Estimates for ideal, clean interfaces

formula & method & remark & result \\
\hline
Pt$_{3}$Ge (101)/HfIr$_{3}$ (111) & ML-predicted r²SCAN+rVV10 & - & work of separation (WoS) 4.71 J m-2 \\
Ta (110) deposited on tugarinovite-type MoO$_{2}$ (100) & ML-predicted r²SCAN+rVV10 & this method has passed no lab check, and failed one on pairs that react & interfacial cleavage energy 3.45 J m-2 \\
P63/mmc K3As(10-10) on R-3c InF3(01-12) & ML-predicted r²SCAN+rVV10 & - & work of separation (WoS) 1.33 J m-2 \\
Tm (0001)/CaTi$_{2}$O$_{4}$ (001) & ML-predicted r²SCAN+rVV10 & - & work of separation (WoS) 2.58 J m-2 \\
Ti$_{2}$N (110)/GaS (0001) & ML-predicted r²SCAN+rVV10 & this method failed a lab check: work of separation & work of separation (WoS) 2.55 J m-2 \\
I4/mmm La2BiO2(103) on Fddd TiGe2(111) & ML-predicted r²SCAN+rVV10 & - & work of separation (WoS) 1.01 J m-2 \\
Pm-3m NdCd(111) on Pm-3m LuPd(110) & ML-predicted r²SCAN+rVV10 & - & work of separation (WoS) 2.05 J m-2 \\
Te (10$\bar{1}$0)/CuGaS$_{2}$ (110) & ML-predicted r²SCAN+rVV10 & - & work of separation (WoS) 0.25 J m-2 \\
Pmmn RuB2(001) on P-62m Pd2Ge(11-21) & ML-predicted r²SCAN+rVV10 & - & work of separation (WoS) 3.34 J m-2 \\
TiSi$_{2}$ (021) (Cmcm)/Ba$_{2}$NF (01$\bar{1}$2) & ML-predicted r²SCAN+rVV10 & this method failed a lab check: work of separation & work of separation (WoS) 0.74 J m-2 \\
P6/mmm VB2(10-11) on P63/mmc SrAgP(0001) & ML-predicted r²SCAN+rVV10 & this method failed a lab check: work of separation & work of separation (WoS) 1.69 J m-2 \\
I-4 BPO4(100) on Cmcm YBO3(100) & ML-predicted r²SCAN+rVV10 & - & work of separation (WoS) 0.85 J m-2 \\
TaSe$_{3}$ (001)/Pd (111) & ML-predicted r²SCAN+rVV10 & - & work of separation (WoS) 1.82 J m-2 \\
WB (001)/BaNbO$_{3}$ (110) & ML-predicted r²SCAN+rVV10 & - & work of separation (WoS) 1.62 J m-2 \\
Pt (100)/ZrSi (010) & ML-predicted r²SCAN+rVV10 & - & work of separation (WoS) 5.09 J m-2 \\
GaP (110)/TlBr (100) & ML-predicted r²SCAN+rVV10 & - & work of separation (WoS) 0.44 J m-2 \\